Properties predicted by machine learning for known or invented materials (not calculations).

formula & space group & system & theory & ionization energy [eV] \\
\hline
LiAuC₂ (213̄0) surface & P6̄m2 & from the bulk band edges & ML-r2SCAN meta-GGA & 5.06 \\